Compound & Symmetry & Case & Functional & Remark & Result \\
\hline
KBaTeAs & #216 & temperature: 300 & ML-r2SCAN+rVV10 & - & directionally averaged lattice thermal conductivity κl at 300 K for a monoisotopic composition (Peierls–Boltzmann equation, r2SCAN) 1.15 W/(m K) \\
InP/CdMgSe (6.25% Cd) heterojunction on GaSb(001) & - & - & ML-HSE06 + spin-orbit coupling & this method failed a lab check & band offset VBM(InP) − VBM(Cd0.0625Mg0.9375Se) 1.25 eV \\